# Surrogate-model predictions for materials that may not exist

Ca4Mn3O10 (Pbca), neutral Mn vacancy, Mn-rich by ML-r²SCAN+U → change of net moment 2.31 μB
LaCuOS (P4/nmm), neutral S vacancy, S-rich by ML-r2SCAN → change of net moment 0.00 μB
BeP2O4 (P4_2/mbc), neutral O-site vacancy (V_O), O-rich by ML-r2SCAN → change of net moment 0.00 μB
Cd8TeS7 (F-43m), neutral Te vacancy, Te-rich by ML-r2SCAN → change of net moment -0.01 μB
PdAu2In2 (R-3m), neutral Au-site vacancy (V_Au), Au-rich by ML-r2SCAN → change of net moment 0.00 μB
CdTa4O11 (P6322), neutral O vacancy, O-rich by ML-r2SCAN → change of net moment 0.00 μB
TiRh (P4/nmm), neutral Rh-site vacancy (V_Rh), Rh-rich by ML-r2SCAN → change of net moment 0.00 μB
La2CaO4 (Fd-3m), neutral O-site vacancy (V_O), O-rich by ML-r2SCAN → change of net moment 0.00 μB